Estimates for ideal, clean interfaces

[surrogate r2SCAN+rVV10] CrO₂(110) deposited on Nb₂Se₉(010) (remark: this method failed a lab check: work of separation): ideal work of separation = 1 J/m²
[surrogate r2SCAN+rVV10] FeNi(001) deposited on SrHfO₃(010) (remark: this method failed a lab check: work of separation): ideal work of separation = 2.2 J/m²
[surrogate r2SCAN+rVV10] Co₂Si(101) deposited on Bi₂Te₂S(0001) (remark: this method failed a lab check: work of separation): ideal work of separation = 1.4 J/m²
[surrogate r2SCAN+rVV10] HfSi₂(010) deposited on Nb₅B₆(010): ideal work of separation = 4.5 J/m²
[surrogate r2SCAN+rVV10] SrAg₅(0001) deposited on NiSi₂(111): ideal work of separation = 2 J/m²
[surrogate r2SCAN+rVV10] R32 Ni3Se2(01-12) on I41/amd ThCl4(101) (remark: this method failed a lab check: work of separation): ideal work of separation = 0.3 J/m²
[surrogate r2SCAN+rVV10] Ni₃Sn₄(201̄) deposited on K₂PtS₂(011) (remark: this method failed a lab check: work of separation): ideal work of separation = 0.7 J/m²
[surrogate r2SCAN+rVV10] Pbcm PbO(100) on Pnma GeS(100): ideal work of separation = 0.4 J/m²